1. MoCr2Be3O12 in I4132, #214: ML-DFT-r2SCAN static dielectric constant ε0 6.6
2. OsAc6O12 in R-3, #148: ML-DFT-r2SCAN static dielectric constant ε0 21.4
3. CoGaAl2O6 in P21: ML-r²SCAN+U and HSE06 static dielectric constant ε0 11.0
4. CaMo3O6 in Cm: ML-r²SCAN+U, with HSE06's ε∞ static dielectric constant ε0 15.3
5. HgCdO2 in R-3m, #166: ML-r²SCANh static dielectric constant ε0 8.0
6. Ra2MnO3 in P-3m1: ML-r²SCAN+U and HSE06 static dielectric constant ε0 25.2
7. Mg3B2S6 in C2/c, #15: ML-DFT-r2SCAN static dielectric constant ε0 9.0
8. Cu2TeS3 in Cc, #9: ML-HSEsol static dielectric constant ε0 12.4